Machine-learning estimates, not calculations

Compound & System & Method & Hopping barrier for long-range diffusion [eV] \\
\hline
HfO2 & N interstitial [-1], monoclinic & ML-r2SCAN & 1.97 \\